Every entry in this file is a machine-learned estimate of what the listed functional would return, not a calculated or measured result. Some random noise has been added.

In the ML-estimated HSE06 description of the defect in diamond cubic silicon (Fd-3m, No. 227) made by adding a single F interstitial to the vacancy-centred S4V cluster, the interstitial binding energy (relative to the existing neutral cluster and a distant neutral interstitial, positive if bound) is about 1.7 eV.
If ML-estimated HSE06 is used for Fe on Ge's site next to Se on Ge's site in zinc-blende SiGe (F-43m, an ordered alloy), the resulting E_bind (isolated defects minus complex) for neutral pair from neutral constituents is 1.9 eV.
Note that the ML-estimated HSE06 cluster binding energy (isolated neutral vacancy and dopants minus the neutral cluster) for a monovacancy with two In and one Zn substituted in its first shell in α-Ge is 2.59 eV.
Applied to a defect pair of substitutional sodium on the silicon site and substitutional beryllium on the germanium site (Na_Si–Be_Ge) in zinc-blende Si0.5Ge0.5 (F-43m, no. 216, modeled as an ordered alloy), ML-estimated HSE06 gives the binding energy of the complex (positive = bound) for neutral pair from neutral constituents as 1.9 eV.
Note that the ML-estimated HSE06 interstitial trapping energy for a vacancy whose nearest neighbours include four Al in diamond-cubic Ge (Fd-3m) after capturing interstitial F (remark: all defects neutral) is 2.8 eV.
Using ML-estimated HSE06, we find that the binding energy (positive if they attract) (between neutral defects) for the Br$_\text{Ge}$–Zr$_\text{i}$ pair in α-germanium is 2.7 eV.
The association energy (neutral pair from neutral constituents, positive if bound) obtained with ML-estimated HSE06 for a Co dopant on a Si site neighboring the Zr interstitial (Co_Si–Zr_i) in zinc-blende Si0.5Ge0.5 (F-43m, cubic, alloy with ordered site occupancy) is 2.2 eV.
